Machine-learning estimates, not calculations

Within ML-estimated r²SCAN+rVV10, R3m KBrO3(11-20) on Cmc21 Bi2GeO5(110) is found to have a work of separation per unit area of 0.42 J m⁻². Within ML-estimated r²SCAN+rVV10, a film of I4/mcm TiSb2(112) on Im-3m Nb(110) is found to have a work of separation per unit area of 3.12 J m⁻². a film of I4/mmm VNi3(112) on Fm-3m PrH2(110) was studied in ML-estimated r²SCAN+rVV10, where its work of separation per unit area equals 2.46 J m⁻². a film of R-3m RbNdS2(10-14) on Fm-3m SrF2(110) was studied in ML-estimated r²SCAN+rVV10, where its work of separation per unit area equals 0.74 J m⁻². P63/mcm Nb5N6(0001) on Fm-3m Mg2Si(111) was studied in ML-estimated r²SCAN+rVV10 (remark: this method failed a lab check: work of separation), where its work of separation per unit area equals 2.15 J m⁻². Within ML-estimated r²SCAN+rVV10, Li(110) on S-ended Ti2SC(0001) (211 MAX structure) (remark: this method has passed no lab check, and failed one on pairs that react) is found to have an interface separation energy of 2.94 J m⁻². a film of Fm-3m Ca(111) on Pmc21 ScAlN2(100) [wurtzite (11-20)] was studied in ML-estimated r²SCAN+rVV10 (remark: this method failed a lab check: work of separation), where its work of separation per unit area equals 1.73 J m⁻². a film of Im-3m W(100) on C2/m In2Si2O7(010) was studied in ML-estimated r²SCAN+rVV10 (remark: this method failed a lab check: work of separation), where its work of separation per unit area equals 3.19 J m⁻². Within ML-estimated r²SCAN+rVV10, a film of Pm-3m KZnF3(110) on P63mc PbI2(0001) [4H polytype] is found to have a work of separation per unit area of 0.22 J m⁻². Within ML-estimated r²SCAN+rVV10, a film of Fm-3m Pt(100) on Immm Ti3B4(001) is found to have a work of separation per unit area of 5.89 J m⁻². Within ML-estimated r²SCAN+rVV10, C2/m TiO(20-1) on R-3m Sb(0001) is found to have a work of separation per unit area of 1.12 J m⁻². a film of Pm-3m TiRe(111) on Fm-3m Al(100) was studied in ML-estimated r²SCAN+rVV10, where its work of separation per unit area equals 4.92 J m⁻². Im-3m Fe(110) on P63/mmc Zr(0001) was studied in ML-estimated r²SCAN+rVV10, where its work of separation per unit area equals 4.44 J m⁻². Within ML-estimated r²SCAN+rVV10, a film of I4/mmm MoSi2(101) on Cmcm Pd3S(001) is found to have a work of separation per unit area of 3.08 J m⁻². Co-terminated CoSi(111) covered by Ba(110) was studied in ML-estimated r²SCAN+rVV10 (remark: this method has passed no lab check, and failed one on pairs that react), where its interface separation energy equals 2.2 J m⁻². Within ML-estimated r²SCAN+rVV10, a film of P6/mmm MgB2(10-10) on Fm-3m Pd(111) is found to have a work of separation per unit area of 4.28 J m⁻².